Machine-learning estimates, not calculations

[estimated r2SCAN+rVV10] RbSmO₂(0001) (R3̄m) with a CoSi₂(111) (Fm3̄m) overlayer (remark: this method failed a lab check: work of separation): work of separation = 0.51 J/m²